# Neural-network predictions for known or invented materials

Formula & Space group & System & Functional & Remark & Result \\
\hline
Au2Yb & P6/mmm, #191 & - & ML-OFR2 & - & formation energy per atom -0.8 eV/atom \\
AgCd2GaS4 & I-42m & Gd on Cd's site & ML-HSE06 & further charges may be stable; 4f levels left out & (0/+) CTL above the VBM 2.1 eV \\
TaBa2O4 & I4/mmm, #139 & (105) surface & ML-r²SCAN+rVV10 & - & surface energy σ 0.9 J/m² \\
film of NbIr on Ge(100) & - & - & ML-r²SCAN with HSE06 band edges & this method failed a lab check & n-type Schottky barrier height 0.5 eV \\
Ca2MgB2O6 & C2/m, #12 & (001) surface & ML-r²SCAN+rVV10 & - & E_vac − E_VBM 4.7 eV \\
amorphous silicon boron oxynitride (Si0.96B0.04O1.183N0.531) & - & - & ML-r2SCAN & a learned potential made the glass & ε(0) 5.0 \\
cubic NaBr(110) grown on monoclinic As2Te3(001) & - & - & ML-r²SCAN+rVV10 with HSE06 band edges & - & VBM of NaBr relative to As2Te3 -2.1 eV \\
Mg3Al8As10 & P3m1 & - & ML-r2SCAN & - & formation energy per atom -0.6 eV/atom \\
Au2SnSb & P4/mmm & - & ML-r2SCAN & - & free-carrier plasma frequency 9.1 eV \\
Cd8Mg4SrBa & P-3m1, #164 & - & ML-r2SCAN & - & compression modulus 40 GPa \\
TaLaCsKO5 & P21, #4 & at 300 K & ML-r2SCAN & - & isotopically pure κ_ph 1.3 W m-1 K-1 \\
ZnMgSi2P4 & I-4, #82 & - & ML-r2SCAN & - & electronic dielectric permittivity ε_el (r2SCAN meta-GGA) 9 \\
film of Cr(110) on caesium chloride-type RuSi(110) & - & - & ML-r²SCAN+rVV10 & this method failed a lab check & separation work 4.3 J/m² \\
BeZn3Se4 & P-43m, #215 & - & ML-r2SCAN & - & electronic dielectric permittivity ε_el (r2SCAN meta-GGA) 6.2 \\
Al5Pd6Zr & Cmmm, #65 & - & ML-r2SCAN & - & estimated band gap 0.0 eV \\
WTiZn2O6 & R3, #146 & - & ML-r²SCAN+U & - & electron effective mass m* 2.3 m_0 \\